Q: What does ML-r²SCAN give for La₁₂Mg₅Ba₂ [R-3m, #166]?
A: The intraband plasma frequency is 1.78 eV.

Task: estimate the ML-r²SCAN result for LaAl2 [Cmmm].
Answer: intraband plasma frequency 3.33 eV

Q: What does ML-r2SCAN+rVV10 give for PtY₈P₃Te₄ [R-3m, #166]?
A: The intraband plasma frequency is 2.21 eV.

Task: estimate the ML-r²SCAN result for Ag₈Hg₂Cs [Immm, #71].
Answer: intraband plasma frequency 5.06 eV

Q: What does ML-r²SCAN give for Sr2Y3N4 [R-3m]?
A: The intraband plasma frequency is 1.92 eV.

Task: estimate the ML-r²SCAN result for Y₈Ge [I4/mmm, #139].
Answer: intraband plasma frequency 1.93 eV

Task: estimate the ML-r²SCAN result for V6CrFe5 [Immm].
Answer: intraband plasma frequency 4.16 eV

Q: What does ML-r2SCAN+rVV10 give for Pa₃CaSi₄Te₃Se [P-4m2, #115]?
A: The intraband plasma frequency is 2.35 eV.